Surrogate-model predictions

| formula | theory | remark | ideal work of separation (W_sep) [J/m2] |
|---|---|---|---|
| hexagonal Sc5Ge3 (0001) on tetragonal Sn (101) | ML-estimated r2SCAN+rVV10 | - | 2.2 |
| tetragonal FePt (001) on cubic CsCl (100) | ML-estimated r2SCAN+rVV10 | this method failed a lab check: work of separation | 0.7 |